A fitted model's guesses (not simulated directly):

a-Zr0.44Ta0.3Hf0.19Ti0.07O2.15 by ML-r²SCAN (remark: a learned potential made the glass) -> static dielectric constant 21
CuSe4Te(011) surface (P2/c) by ML-r2SCAN+rVV10 -> electron work function 5.1 eV
Ca in Pd at 600 K by ML-r²SCAN -> free energy of solute segregation to grain boundaries -0.6 eV
Sn(100)/1L WSSe (S side down) junction by ML-r2SCAN+rVV10 with HSE06 band edges (remark: this method failed a lab check) -> n-type Schottky barrier height 0.5 eV
Ir (iridium) (Fm-3m), cobalt dissolved at low concentration by ML-r²SCAN -> solution energy referenced to the solute's elemental chemical potential 0.1 eV
Ca3Ti3Al10Ga3CuPt (R-3m) by ML-r²SCAN -> formation energy -0.5 eV atom⁻¹
CuH11C10N3 (P21) by ML-r2SCAN+rVV10 -> electron effective mass 16 m_e
Cd0.8125Mg0.1875S0.125Te0.875/Hg0.0625Cd0.4375Mg0.5Te on Zn0.0625Mg0.9375Te(001) by ML-HSE06+SOC (remark: this method failed a lab check) -> conduction-band offset (Hg0.0625Cd0.4375Mg0.5Te minus Cd0.8125Mg0.1875S0.125Te0.875) 0.4 eV
NaAgMoO4 (Pnma), Dy on Ag's site by an ML model of the study of a defect (r2SCAN, against HSE06's band edges) (remark: further charges may be stable) -> defect formation energy at mid-gap under the most favorable growth conditions 2.6 eV
BiTiSe2 (R-3m) by ML-r2SCAN+rVV10 -> estimated band gap 0.0 eV
hexagonal La(0001)/Ba2ZnO3(010) stack by ML-r2SCAN+rVV10 with HSE06 band edges (remark: this method failed a lab check) -> n-type Schottky barrier height 1.1 eV
Ba3RaSn20O44 (Fm-3m) by ML-r2SCANh -> optical dielectric constant 3.8
RhSiTe (Pbca) by ML-r2SCAN+rVV10 -> estimated band gap 0.5 eV
a-Ti0.09Te0.64Se0.27 by ML-r2SCAN+rVV10 (remark: a learned potential made the glass) -> Young's modulus 20 GPa
BaHfGe2O7 (C2), O vacancy, in the growth that favours it most by ML-r2SCAN with HSE06 band edges (remark: further charges may be stable) -> defect formation energy at mid-gap 0.7 eV
interface of Ba0.5Sr0.5Hf0.25Sn0.75O3 with NaNbO3 (substrate: NdScO3(001)) by an ML model of a dielectric-dependent hybrid+SOC (remark: this method failed a lab check) -> valence-band offset (Ba0.5Sr0.5Hf0.25Sn0.75O3 minus NaNbO3) -0.7 eV
amorphous Ge10Se86S4 by ML-r²SCAN (remark: a learned potential made the glass) -> static dielectric constant 8
Fm-3m Ag(110) on Fm-3m BaSe(100) by ML-r2SCAN+rVV10 with HSE06 band edges (remark: this method failed a lab check) -> n-type Schottky barrier height 0.6 eV
interface of In0.375Al0.0625Ga0.5625As0.125Sb0.875 with In0.125Al0.0625Ga0.8125Sb (substrate: InP(001)) by ML-HSE06+SOC (remark: this method failed a lab check) -> conduction-band offset (In0.125Al0.0625Ga0.8125Sb minus In0.375Al0.0625Ga0.5625As0.125Sb0.875) 0.1 eV
amorphous As70Ta30 oxynitride with 19% N by ML-r²SCAN (remark: a learned potential made the glass) -> ΔEf -1.9 eV atom⁻¹
BaTiSe3 (barium titanium selenide) (P-1), (011) face by ML-r2SCAN+rVV10 -> ionisation energy 5.1 eV
YScO2Se (P21/m), interstitial H, in the growth that favours it most by ML-r2SCAN with HSE06 band edges (remark: further charges may be stable) -> defect formation energy at mid-gap 1.7 eV
Ag2CuF6 (Pnnn) by ML-HSE06 -> estimated band gap 2.0 eV
As(0001)/1L ZrNCl junction by ML-r2SCAN+rVV10 -> unrelaxed W_sep 0.2 J/m²
HfLa3Mn3N17Zr10 (Cmcm) by ML-r²SCAN -> estimated band gap 0.0 eV
BiGdTe3 (R3m), point defect Al_Te by ML-r2SCAN+rVV10 with HSE06 band edges (remark: further charges may be stable) -> (0/-) charge transition level above the VBM 0.4 eV
amorphous Al64B29Ti7 oxide by ML-r2SCAN with HSE06's shift (remark: a learned potential made the glass; this method failed a lab check) -> estimated Eg (Tauc) 4.3 eV
GaN(000-1) covered by TiIr3 by ML-r²SCAN -> specific interface energy γi 1.6 J/m²
ordered CsTl4Ga5Hf0.5Ti4.5O20 (P-4) by ML-HSE06 (remark: without LO-TO splitting) -> highest Γ-point phonon frequency 926 cm^-1
CaNPm2Tl (P4/mmm) by ML-r2SCAN+rVV10 -> bulk elastic modulus 78 GPa
La6LiO12 (R-3), point defect V_O^{×}, O-rich chemical potentials by ML-r²SCAN -> E_form -0.5 eV
RuGa on AlGaN2(10-10) by ML-r2SCAN with HSE06 band edges (remark: this method failed a lab check) -> n-type Schottky barrier height 2.0 eV